# Surrogate-model predictions for known or invented materials (not simulated directly)

We ran ML-r2SCAN+rVV10 on Cd(0001) on CaWO4(112) (scheelite structure) (remark: this method failed a lab check) and found that its separation work is 0.39 J/m².
When non-crystalline As₁₈Te₂₄Se₅₈ is calculated with an ML model of a learned potential, the mass density (ρ) is 4.66 g cm⁻³.
We ran ML-hybrid DFT (HSE06) on Ca₃Th₁₄Te₇Se₂₃S in P1, no. 1 and found that its optical dielectric constant is 8.4.
When non-crystalline (ZnO)₀.₃₈₇(WO₃)₀.₃₁₄(GeO₂)₀.₂₅₁(Ga₂O₃)₀.₀₄₇ is calculated with ML-r2SCAN+rVV10 (remark: a learned potential made the glass), the Young's modulus is 56 GPa.
We ran ML-DFT (r2SCAN) on ordered Ba₀.₅Sr₀.₅O₂ in P1̄, no. 2 and found that its static ε_r is 14.3.
When TlAgHgI4 in I-4 is calculated with ML-DFT (r2SCAN), the optical dielectric constant is 5.29.
We ran ML-DFT (r2SCAN) on CsCd(InO₂)₃ in R3, no. 146 and found that its predicted energy band gap is 1.70 eV.
When the (111) face of Hf₃Ru₄Bi in Im3̄m, no. 229 is calculated with ML-DFT (r2SCAN), the hydrogen adsorption energy calculated with the r²SCAN functional is -0.97 eV.
We ran ML-DFT (r2SCAN) on BeGeP2 in C222 (temperature: 300) and found that its lattice contribution to the thermal conductivity at 300 K (directional average, single isotope per element, r2SCAN + BTE) is 72 W/m·K.
We ran ML-r2SCAN+rVV10 with HSE06 band edges on O on S's site in GeAsS in Pnna (in the growth that favours it most) (remark: further charges may be stable) and found that its formation energy for E_F in the middle of the band gap is 0.67 eV.
When C₁₉H₁₂ClN₃O in P1̄, no. 2 is calculated with ML-r2SCAN+rVV10, the CBM effective mass is 6.8 mₑ.
We ran ML-r2SCAN+rVV10 with HSE06 band edges on Y₂O₃ (110) (bixbyite structure) covered by Au (111) and found that its Schottky barrier height for electrons is 3.31 eV.
We ran ML-r2SCAN+rVV10 with HSE06 band edges on ScNi₂ (100) on ZnSe (110) (remark: this method failed a lab check) and found that its Schottky barrier height for electrons is 0.61 eV.
We ran ML-hybrid DFT (HSE06) on Sr3SnS4 in Pmm2 and found that its predicted energy band gap is 1.19 eV.
When a N-for-O substitution in BiWSbO₆ in Pca2₁, no. 29 is calculated with an ML model of the study of a defect (r2SCAN, against HSE06's band edges) (remark: further charges may be stable), the defect formation energy for a midgap Fermi level, minimized over the allowed atomic chemical potentials is 2.51 eV.
We ran ML-DFT (r2SCAN) on ScSe₂SbO₉ in C2/c, no. 15 and found that its predicted energy band gap is 4.14 eV.
When a-Ni₇₁Hf₅P₂₄ is calculated with ML-DFT (r2SCAN) (remark: a learned potential made the glass; the modulus is about 15% above a fully relaxed glass's), the Young's modulus is 125 GPa.
We ran ML-r2SCAN+D3 on amorphous Sb8Si9S62Se21 (remark: a learned potential made the glass) and found that its predicted band gap excluding tail states is 1.87 eV.
When BiMnSe in P3m1 is calculated with ML-r2SCAN+rVV10, the shear modulus G is 13.0 GPa.
We ran ML-DFT (r2SCAN) on ruthenium containing dissolved gold at 600 kelvin and found that its free energy of grain boundary segregation is -0.70 eV.
When the (101̄1) face of NaSr₃SbO₆ in R3̄c, no. 167 (from the bulk band edges) is calculated with ML-hybrid DFT (HSE06), the ionization potential (IP) is 5.25 eV.
We ran ML-DFT (r2SCAN) on the (011̄2) face of Sc₆Mg₂O in P3̄m1, no. 164 and found that its surface formation energy is 1.20 J/m².
We ran ML-r2SCAN+rVV10 with HSE06 band edges on Cmcm BaPd(010) on C2/c Bi2Se3O10(100) (remark: this method failed a lab check) and found that its Schottky barrier height for electrons is 0.90 eV.
When amorphous B42Ba32Si26 oxide is calculated with ML-r2SCAN+rVV10 (remark: a learned potential made the glass), the Young's modulus is 45.0 GPa.